Within ML-r2SCAN, tetragonal Fe₂SiHg (space group P4mm, #99) is found to have a cohesive energy of 3.50 eV/atom.

Within ML-r2SCAN, Pt3Cu2Au3Sn (space group P2/c) is found to have a cohesive energy of 4.43 eV/atom.

Within ML-r2SCAN, rhombohedral Bi₆MgO₁₂ (space group R3̄, #148) is found to have a cohesive energy of 3.81 eV/atom.

orthorhombic Ti₄SiC₂ (space group Cmcm, #63) was studied in ML-r²SCAN+rVV10, where its cohesive energy equals 6.62 eV/atom.

Within ML-r2SCAN, orthorhombic CsNdCuTe₃ (space group Cmcm, #63) is found to have a cohesive energy of 3.72 eV/atom.

Within ML-r2SCAN, tetragonal SrCu₄P₂ (space group P4₂/mnm, #136) is found to have a cohesive energy of 3.89 eV/atom.

Within ML-r2SCAN, orthorhombic InZn₂Se₅ (space group Immm, #71) is found to have a cohesive energy of 2.71 eV/atom.

tetragonal La₃Hf₃Sn₄Sb₄ (space group I4/mmm, #139) was studied in ML-r2SCAN, where its cohesive energy equals 4.71 eV/atom.

Within ML-r²SCAN+rVV10, orthorhombic HgBe₂Te₃ (space group Cmc2₁, #36) is found to have a cohesive energy of 3.04 eV/atom.

Within ML-r²SCAN+rVV10, tetragonal AgSe₃ (space group P4mm, #99) is found to have a cohesive energy of 2.75 eV/atom.

orthorhombic YPtZn₂ (space group Cmcm, #63) was studied in ML-r2SCAN, where its cohesive energy equals 3.97 eV/atom.

Within ML-r2SCAN, monoclinic La₂TaO₅ (space group P2₁/c, #14) is found to have a cohesive energy of 7.23 eV/atom.

Within ML-r2SCAN, hexagonal CaLa₂Mn₆ (space group P6/mmm, #191) is found to have a cohesive energy of 3.22 eV/atom.

trigonal BaTaSbTe₆ (space group P312, #149) was studied in ML-r²SCAN+rVV10, where its cohesive energy equals 3.66 eV/atom.

CaMgCuAs (space group P63mc) was studied in ML-r2SCAN, where its cohesive energy equals 3.28 eV/atom.

tetragonal Nb₂GaSb₃ (space group P4̄m2, #115) was studied in ML-r2SCAN, where its cohesive energy equals 4.22 eV/atom.